Machine-learning estimates, not calculations

monoclinic HfO2, fluorine replacing an oxygen atom next to iodine substituting for oxygen / estimated HSE06 (remark: shallow levels aren't counted) / +2/0 level, VBM-referenced 4.73 eV